Furthermore, KAlSe₂ exhibits an ML-estimated melting point T_m of 1008 K.
Furthermore, AgInTi₂Se₆ exhibits an ML-estimated melting point T_m of 1176 K.
Furthermore, SnCd exhibits an ML-estimated melting point T_m of 423 K.
Furthermore, Li₃Nb₅Fe₂O₁₇ exhibits an ML-estimated melting point T_m of 1685 K.